GdNiSb (gadolinium nickel antimonide) (space group F4̄3m, cubic) by ML-r2SCAN shifted to the HSE06 gap => refractive index at long wavelengths 4.1